Crystal & Symmetry & Case & Method & Diffusion barrier [eV] \\
\hline
copper gold oxide (CuAuO$_2$) & P2$_1$/c, No. 14 & Cu vacancy diffusion, ion charge: 3, path: the easiest & ML-r2SCAN+U on a learned potential's paths & 1.29 \\
scandium sulfide (Sc$_2$S$_3$) & C2/m, No. 12 & S vacancy diffusion, ion charge: -2, path: the easiest & ML-r2SCAN+rVV10 on a learned potential's paths & 1.66 \\